According to ML-HSE06 + SOC, the interface of GaAs with In0.125Al0.875As0.375P0.625 (substrate: GaAs(001)) (remark: this method failed a lab check) has an electron barrier from the first layer into the second of -0.1 eV. According to ML-HSE06 + SOC, In0.0625Ga0.9375Sb/In0.375Al0.625As0.875Sb0.125 on GaAs(001) (remark: this method failed a lab check) has an electron barrier from the first layer into the second of 0.0 eV. According to ML-HSE06 + SOC, In0.5Ga0.5As/AlAs on GaAs(001) (remark: this method failed a lab check) has an electron barrier from the first layer into the second of 0.5 eV. At the ML-HSE06 + SOC level, the interface of In0.125Al0.8125Ga0.0625N with AlGaN (Al content 31.25%) (substrate: InN(10−10)) (remark: this method failed a lab check) shows an electron barrier from the first layer into the second of -0.2 eV. According to ML-HSE06 + SOC, the interface of AlSb with In0.25Al0.75As0.1875Sb0.8125 (substrate: AlSb(001)) (remark: this method failed a lab check) has an electron barrier from the first layer into the second of -0.1 eV. At the ML-HSE06 + SOC level, the interface of SiGe (Ge content 81.25%) with AlGaAs (Al content 12.5%) (substrate: InP(001)) (remark: this method failed a lab check) shows an electron barrier from the first layer into the second of 0.1 eV. According to ML-HSE06 + SOC, the interface of Ge with In0.0625Al0.25Ga0.6875As0.75P0.25 (substrate: AlAs(001)) (remark: this method failed a lab check) has an electron barrier from the first layer into the second of 0.2 eV. According to ML-HSE06 + SOC, In0.5Ga0.5As/In0.375Al0.625P on Si(001) (remark: this method failed a lab check) has an electron barrier from the first layer into the second of 0.2 eV. At the ML-HSE06 + SOC level, the interface of GaAsSb (Sb content 87.5%) with In0.3125Al0.6875As0.375Sb0.625 (substrate: GaSb(110)) (remark: this method failed a lab check) shows an electron barrier from the first layer into the second of 0.4 eV. According to ML-HSE06 + SOC, the interface of GaP with AlGaAs (Al content 18.75%) (substrate: GaP(001)) (remark: this method failed a lab check) has an electron barrier from the first layer into the second of -0.1 eV. At the ML-HSE06 + SOC level, the interface of InP with Al0.0625Ga0.9375As0.1875Sb0.8125 (substrate: AlP0.5625Sb0.4375(001)) (remark: this method failed a lab check) shows an electron barrier from the first layer into the second of 0.4 eV. According to ML-HSE06 + SOC, Al0.3125Ga0.6875As/Al0.4375Ga0.5625As0.375P0.625 on Si0.75Ge0.25(001) (remark: this method failed a lab check) has an electron barrier from the first layer into the second of -0.1 eV. According to ML-HSE06 + SOC, the interface of SiGe (Ge content 50%) with SiGe (Ge content 71.875%) (substrate: Si(001)) (remark: this method failed a lab check) has an electron barrier from the first layer into the second of 0.1 eV. According to ML-HSE06 + SOC, the interface of Si0.5625Ge0.40625Sn0.03125 with Si (substrate: Si0.25Ge0.75(001)) (remark: this method failed a lab check) has an electron barrier from the first layer into the second of -0.4 eV. According to ML-HSE06 + SOC, the interface of GaAsP (P content 31.25%) with AlPSb (Sb content 56.25%) (substrate: In0.75Ga0.25As(110)) (remark: this method failed a lab check) has an electron barrier from the first layer into the second of 0.8 eV. According to ML-HSE06 + SOC, In0.6875Al0.3125As/InP on InAs(110) (remark: this method failed a lab check) has an electron barrier from the first layer into the second of 0.0 eV. At the ML-HSE06 + SOC level, the interface of In0.3125Ga0.6875As0.9375P0.0625 with AlAs (substrate: Al0.6875Ga0.3125As(001)) (remark: this method failed a lab check) shows an electron barrier from the first layer into the second of 0.4 eV. According to ML-HSE06 + SOC, Si0.78125Ge0.21875/Ge on GaAs(110) (remark: this method failed a lab check) has an electron barrier from the first layer into the second of 0.3 eV. At the ML-HSE06 + SOC level, the interface of InPSb (Sb content 31.25%) with InAlP (In content 31.25%) (substrate: GaAs(001)) (remark: this method failed a lab check) shows an electron barrier from the first layer into the second of 0.3 eV. At the ML-HSE06 + SOC level, AlSb/In0.3125Ga0.6875Sb on InAs(001) (remark: this method failed a lab check) shows an electron barrier from the first layer into the second of -0.5 eV. At the ML-HSE06 + SOC level, Si0.40625Ge0.59375/Si0.125Ge0.875 on Si0.03Ge0.97(001) (remark: this method failed a lab check) shows an electron barrier from the first layer into the second of 0.3 eV. At the ML-HSE06 + SOC level, the interface of InAsP (P content 81.25%) with AlSb (substrate: AlP(001)) (remark: this method failed a lab check) shows an electron barrier from the first layer into the second of 0.0 eV. According to ML-HSE06 + SOC, Al0.5625Ga0.4375N/In0.0625Al0.9375N on GaN(0001) (remark: this method failed a lab check) has an electron barrier from the first layer into the second of 0.3 eV. At the ML-HSE06 + SOC level, the interface of Al0.1875Ga0.8125As0.4375P0.5625 with Al0.4375Ga0.5625As0.625P0.375 (substrate: GaAs(001)) (remark: this method failed a lab check) shows an electron barrier from the first layer into the second of 0.0 eV. According to ML-HSE06 + SOC, the interface of In0.1875Al0.125Ga0.6875As0.4375P0.5625 with InGaP (In content 62.5%) (substrate: AlP0.8125Sb0.1875(001)) (remark: this method failed a lab check) has an electron barrier from the first layer into the second of -0.2 eV. At the ML-HSE06 + SOC level, ZnS0.8125Te0.1875/InP on InP(001) (remark: this method failed a lab check) shows an electron barrier from the first layer into the second of -0.3 eV. According to ML-HSE06 + SOC, In0.5Ga0.5As/GaAs0.1875Sb0.8125 on AlAs0.25Sb0.75(001) (remark: this method failed a lab check) has an electron barrier from the first layer into the second of 0.6 eV. According to ML-HSE06 + SOC, the interface of InGaAs (In content 6.25%) with AlGaAs (Al content 56.25%) (substrate: InP(001)) (remark: this method failed a lab check) has an electron barrier from the first layer into the second of 0.6 eV. According to ML-HSE06 + SOC, the interface of GaAs with AlAsSb (Sb content 56.25%) (substrate: InP(001)) (remark: this method failed a lab check) has an electron barrier from the first layer into the second of 0.7 eV. At the ML-HSE06 + SOC level, the interface of CdS0.375Se0.5625Te0.0625 with Hg0.4375Cd0.125Mg0.4375Se (substrate: MgSe0.3125Te0.6875(110)) (remark: this method failed a lab check) shows an electron barrier from the first layer into the second of -0.1 eV. According to ML-HSE06 + SOC, the interface of Cd0.5Mg0.5S0.6875Te0.3125 with In0.125Al0.875As0.375Sb0.625 (substrate: AlAs0.4375Sb0.5625(001)) (remark: this method failed a lab check) has an electron barrier from the first layer into the second of 0.6 eV. According to ML-HSE06 + SOC, In0.875Al0.125As0.1875P0.8125/In0.625Ga0.375As on InP(001) (remark: this method failed a lab check) has an electron barrier from the first layer into the second of -0.5 eV.